Surrogate-model predictions

formula; functional; remark; work of separation W_sep [J/m^2]
Re (0001)–baddeleyite-type HfO2 (111) interface; estimated r2SCAN+rVV10; this method failed a lab check: a work of adhesion's change between two substrates; 1.51
WN (10-10) (P-6m2)/Rb2PtS2 (011) (Immm); estimated r2SCAN+rVV10; this method failed a lab check: work of separation; 0.56
Ti3AlN (110) (Pm-3m)/Ba2Nb5O9 (001) (P4/mmm); estimated r2SCAN+rVV10; -; 3.16
CuSe2 (101) (Pnnm)/KSnAs (10-10) (P63mc); estimated r2SCAN+rVV10; this method failed a lab check: work of separation; 0.78
I4/mcm Ta5Ge3(101) on P63/mmc Ti3Al(0001); estimated r2SCAN+rVV10; -; 4.25
P63/mmc Lu(0001) on Pbam Y4C5(010); estimated r2SCAN+rVV10; -; 3.3
Pm-3m ErMg(111) on Fm-3m ScB12(111); estimated r2SCAN+rVV10; -; 4.76
Fe (110) (Im-3m)/V5Si3 (110) (I4/mcm); estimated r2SCAN+rVV10; -; 5.33
Sb2Te (0001) (P-3m1)/Ir3Si (001) (I4/mcm); estimated r2SCAN+rVV10; -; 2.64
Pt (111) (Fm-3m)/InSb (111)B (F-43m); estimated r2SCAN+rVV10; this method failed a lab check: work of separation; 2.33
CaTi2O4 (001) (Cmcm)/AlN (10-10) (P63mc); estimated r2SCAN+rVV10; this method failed a lab check: work of separation; 3.14
Cu (100) (Fm-3m)/TaIrTe4 (001) (Pmn21); estimated r2SCAN+rVV10; -; 1.11
P42/mnm V8N(100) on P63/mmc Lu(10-10); estimated r2SCAN+rVV10; -; 3.75
Fm-3m PtSn2(110) on Fd-3m LuRh2(111); estimated r2SCAN+rVV10; -; 2.67
K2Se (111) (Fm-3m)/BeO (0001)B (P63mc); estimated r2SCAN+rVV10; -; 1.28
PtTe (0001) (R-3m)/NdMg2 (111) (Fd-3m); estimated r2SCAN+rVV10; -; 1.94
CoPt (101) (P4/mmm)/ScSi (111) (Cmcm); estimated r2SCAN+rVV10; -; 3.29
CuAlS2 (101) (I-42d)/Se (10-10) (P3121); estimated r2SCAN+rVV10; -; 0.39
MoGe2 (001) (Pnma)/V5Si3 (100) (I4/mcm); estimated r2SCAN+rVV10; -; 4.2
Cr3C2 (001) (Pnma)/Hf3Si2 (100) (P4/mbm); estimated r2SCAN+rVV10; -; 4.08
SiTe2 (0001) (P-3m1)/GaN (10-10) (P63mc); estimated r2SCAN+rVV10; this method failed a lab check: work of separation; 0.51
P-4m2 HgCdTe2(001) [zincblende (100)] on R-3m NaInSe2(10-14); estimated r2SCAN+rVV10; -; 0.3
Y4C5 (010) (Pbam)/Ba3SnO (100) (Pm-3m); estimated r2SCAN+rVV10; -; 1.55
BaNb4O6 (100) (P4/mmm)/NdCd (100) (Pm-3m); estimated r2SCAN+rVV10; -; 2.64